Q: What does ML-DFT-r2SCAN give for tetragonal ordered Ba₂Zn₀.₅Cd₀.₅B₂O₆ (I4₁/a) (remark: without LO-TO splitting)?
A: The top zone-centre optical mode is 1292 cm^-1.

Q: What does ML-DFT-r2SCAN give for orthorhombic Hg2 O4 Si1 (Fddd) (remark: without LO-TO splitting)?
A: The top zone-centre optical mode is 946 cm^-1.

Q: What does ML-r²SCAN+rVV10 give for chalcopyrite In₀.₅Ga₀.₅Sb (remark: without LO-TO splitting)?
A: The top zone-centre optical mode is 214 cm^-1.

Q: What does ML-DFT-r2SCAN give for triclinic C3 Ru1 (P1̄) (remark: without LO-TO splitting)?
A: The top zone-centre optical mode is 1403 cm^-1.

Task: estimate the ML-r²SCAN+U result for tetragonal Al1 Fe1 O4 Sr1 (I4̄) (remark: without LO-TO splitting).
Answer: top zone-centre optical mode 829 cm^-1

Task: estimate the ML-DFT-r2SCAN result for cubic Co2 Ni1 Si1 (F4̄3m) (remark: without LO-TO splitting).
Answer: top zone-centre optical mode 331 cm^-1

Task: estimate the ML-r²SCAN+rVV10 result for KSrAs2 (P21) (remark: without LO-TO splitting).
Answer: top zone-centre optical mode 235 cm^-1

Q: What does ML-DFT-r2SCAN give for RaSrTi2O6 (P4/mmm) (remark: without LO-TO splitting)?
A: The top zone-centre optical mode is 700 cm^-1.

Q: What does ML-DFT-r2SCAN give for trigonal B1 Br1 O3 Sn2 (P321) (remark: without LO-TO splitting)?
A: The top zone-centre optical mode is 1279 cm^-1.

Task: estimate the ML-r²SCANh result for tetragonal Ca1 Mg14 O16 Zn1 (P4/mmm) (remark: without LO-TO splitting).
Answer: top zone-centre optical mode 653 cm^-1

Q: What does ML-DFT-r2SCAN give for orthorhombic Cd2 Fe3 O3 S2 (Pbam) (remark: without LO-TO splitting)?
A: The top zone-centre optical mode is 519 cm^-1.

Q: What does ML-DFT-r2SCAN give for NdZr2AlNi2SbP5 (P2) (remark: without LO-TO splitting)?
A: The top zone-centre optical mode is 408 cm^-1.